Surrogate-model predictions

According to ML-estimated HSE06, P on Hf's site next to Ti on Hf's site in HfO2 (space group Pca21) (remark: shallow levels aren't counted) has a transition level above valence band (+1/0) of 3.72 eV. According to estimated HSE06, the Cr–Cu complex (Cr_i–Cu_i) in quartz (SiO2) (space group P3221) (remark: shallow levels aren't counted) has a transition level above valence band (0/-1) of 6.1 eV. At the estimated HSE06 level, the Li–Zn complex (Li_Al–Zn_Al) in α-Al2O3 (remark: shallow levels aren't counted) shows a transition level above valence band (0/-1) of 1.17 eV.